Estimated by a model fitted to DFT

Q: What does ML-predicted HSE06 give for the F_C-S_C pair in 4H-SiC (remark: shallow levels aren't counted)?
A: The thermodynamic charge transition level (+1/0) from the valence band is 2.76 eV.

Q: What does ML-predicted HSE06 give for the Ag_Si-B_Si complex in silicon (remark: shallow levels aren't counted)?
A: The transition level above valence band (+1/0) is 0.08 eV.

Q: What does ML-HSE06 give for a titanium atom occupying a silicon site next to a potassium interstitial in β-Si3N4 (remark: shallow levels aren't counted)?
A: The E(0/-1) − E_VBM is 4.41 eV.

Q: What does ML-estimated HSE06 give for one Nb atom in place of a host Al atom immediately neighbouring one Cu atom in an interstitial position in α-Al2O3 (remark: shallow levels aren't counted)?
A: The transition level above valence band (+4/+3) is 1.93 eV.

Q: What does ML-predicted HSE06 give for one Mg atom in place of a host Ga atom in the first coordination shell of Mn substituting for Ga in beta-Ga2O3 (C2/m) (remark: shallow levels aren't counted)?
A: The energy of the 0/-1 transition above the valence band top is 2.14 eV.

Task: estimate the surrogate HSE06 result for a nearest-neighbor pair of selenium in place of one oxygen atom and oxygen at a scandium site in cubic Sc2O3 (Ia-3) (remark: shallow levels aren't counted).
Answer: location of ε(-1/-3) above the valence band edge 4.17 eV

Q: What does ML-estimated HSE06 give for sodium replacing an aluminum atom next to interstitial lanthanum in rhombohedral LaAlO3 (R-3c) (remark: shallow levels aren't counted)?
A: The 0/-1 level relative to the VBM is 5.01 eV.

Q: What does ML-predicted HSE06 give for Nb on the Zr sublattice in the first coordination shell of one Ni atom in place of a host Si atom in zircon-type ZrSiO4 (remark: shallow levels aren't counted)?
A: The +2/+1 level relative to the VBM is 0.04 eV.

Task: estimate the ML-HSE06 result for a single Cd atom replacing Zr directly beside Ba substituting for Zr in monoclinic ZrO2 (P21/c) (remark: shallow levels aren't counted).
Answer: energy of the -1/-2 transition above the valence band top 1.16 eV

Q: What does ML-estimated HSE06 give for substitutional Cu on the Si sublattice next to a Be interstitial in α-quartz SiO2 (remark: shallow levels aren't counted)?
A: The position of the 0/-1 level above the VBM is 4.19 eV.

Task: estimate the surrogate HSE06 result for C occupying one Hf site next to substitutional W on the Hf site in ferroelectric orthorhombic HfO2 (remark: shallow levels aren't counted).
Answer: location of ε(-1/-2) above the valence band edge 4.27 eV

Task: estimate the ML-HSE06 result for an interstitial H atom in the first coordination shell of the Co_i defect in Hf0.5Zr0.5O2 in hafnia's polar orthorhombic form, with Hf and Zr in alternate (001) planes (remark: shallow levels aren't counted).
Answer: energy of the +3/+2 transition above the valence band top 2.48 eV

Q: What does surrogate HSE06 give for Sr on the Ga sublattice directly beside one Mg atom in place of a host Ga atom in wurtzite GaN (remark: shallow levels aren't counted)?
A: The thermodynamic +1/0 level above the valence band is 0.12 eV.

Task: estimate the ML-estimated HSE06 result for a complex of beryllium substituting for molybdenum and a Nb_Mo substitution in 2H-MoS2 (P63/mmc) (remark: shallow levels aren't counted).
Answer: transition level above valence band (0/-1) 0.16 eV

Q: What does ML-predicted HSE06 give for a Ni atom occupying a B site beside Be substituting for B in h-BN (P63/mmc) (remark: shallow levels aren't counted)?
A: The E(-1/-2) − E_VBM is 3.2 eV.

Q: What does surrogate HSE06 give for a single H interstitial and Sr occupying one Al site side by side in wurtzite AlN (P63mc) (remark: shallow levels aren't counted)?
A: The 0/-2 level, VBM-referenced is 4.19 eV.

Task: estimate the surrogate HSE06 result for W on Be's site next to interstitial Cl in wurtzite BeO (P63mc) (remark: shallow levels aren't counted).
Answer: (+4/+3) level measured from the valence band maximum 1.16 eV

Task: estimate the ML-estimated HSE06 result for the Si-on-Sn substitution directly beside a single Na atom replacing Sn in α-SnO (P4/nmm) (remark: shallow levels aren't counted).
Answer: energy of the 0/-1 transition above the valence band top 0.1 eV

Q: What does ML-predicted HSE06 give for Ca on Sn's site next to Zr on Sn's site in rutile SnO2 (P42/mnm) (remark: shallow levels aren't counted)?
A: The transition level above valence band (-1/-2) is 1.42 eV.

Q: What does surrogate HSE06 give for C at a site normally held by O directly beside substitutional Y on the La site in hexagonal La2O3 (P-3m1) (remark: shallow levels aren't counted)?
A: The transition level above valence band (+6/+4) is 2.51 eV.

Q: What does ML-predicted HSE06 give for substitutional N on the As site immediately neighbouring the Fe interstitial in cubic BAs (F-43m) (remark: shallow levels aren't counted)?
A: The ε(+1/0) referenced to the valence band edge is 0.87 eV.

Task: estimate the surrogate HSE06 result for the C_O-Ga_O complex in orthorhombic Si2N2O (remark: shallow levels aren't counted).
Answer: energy of the -4/-5 transition above the valence band top 6.42 eV

Q: What does ML-HSE06 give for one Co atom in an interstitial position with Si occupying one Se site as its nearest neighbour in zinc-blende ZnSe (remark: shallow levels aren't counted)?
A: The location of ε(+2/+1) above the valence band edge is 0.24 eV.

Task: estimate the ML-HSE06 result for the first-neighbour pair formed by the B_In substitutional defect and Ba substituting for In in In0.5Ga0.5As, with In and Ga in alternate (001) planes (the real alloy is mostly random) (remark: shallow levels aren't counted).
Answer: ε(0/-1) above the valence band maximum 0.2 eV